Surrogate-model predictions for known or invented materials (not calculations)

## ScNi4Pd5Pt5 (R-3m)
ML-DFT (r2SCAN) results
real part of the relative permittivity at 633 nm: -11.2

## SbAs3P8N12 (I4/m, no. 87)
ML-DFT (r2SCAN) results
vibrational Helmholtz free energy at 200 K: 90.4 meV atom⁻¹

## Sr3YAg4 (P4/mmm, no. 123)
ML-DFT (r2SCAN) results
imaginary part of the interband dielectric function at 5 eV: 3.69

## ScIrGe2 (Fmm2, no. 42)
ML-DFT (r2SCAN) results
reflectance (λ = 550 nm): 49.0 %